These calculated values have been blurred a little, so none is exact

crystal & symmetry & case & method & remark & result \\
\hline
bixbyite indium(III) oxide & #206 & nearest-neighbor Al(In)–C(O) pair & approximate DFT-HSE06 & - & E(4+/2+) - E_VBM 2.13 eV \\
zinc(II) oxide & - & nearest-neighbor Sn(Zn)–Sn(Zn) pair & approximate DFT-HSE06 & - & pair binding energy for Sn(Zn) (q = +1) + Sn(Zn) (q = +1) ⇌ (Sn(Zn)-Sn(Zn)) (q = +2) (positive = bound) 0.36 eV \\
silicon & - & silicon-vacancy-assisted migration of silicon-site sulfur, neutral charge state & approximate DFT-HSE06 & By r2SCAN's final energies the form with 2 unpaired electrons is 0.03 eV lower, but its own barrier failed a test; By HSE06's final energies the form with 2 unpaired electrons is 0.12 eV lower, but its own barrier failed a test & 3D migration barrier 1.86 eV \\
rhombohedral perovskite LAO & - & nearest-neighbor Si(Al)–Vac(O) pair & approximate DFT-HSE06 & - & E(3+/2+) - E_VBM 3.57 eV \\
diamond (carbon) & - & nearest-neighbor P(C)–Si(C) pair & approximate DFT-HSE06 & - & E(+/-) - E_VBM 4.86 eV \\
4H-SiC & P63mc & Si on C's site next to vanadium (V, which isn't a vacancy) on Si's site & approximate DFT-HSE06 & - & pair binding energy for Si(C) (q = 0) + vanadium(Si) (q = -1) ⇌ (Si(C)-vanadium(Si)) (q = -1) (positive = bound) 0.25 eV \\
aluminum nitride & - & nearest-neighbor Y(Al)–N(i) pair & approximate DFT-HSE06 & - & pair binding energy for Y(Al) (q = +1) + N(i) (q = +2) ⇌ (Y(Al)-N(i)) (q = +3) (positive = bound) 0.04 eV \\
beta-gallium(III) oxide & - & nearest-neighbor Al(Ga)–Zn(Ga) pair & approximate DFT-HSE06 & - & E(0/-) - E_VBM 0.72 eV \\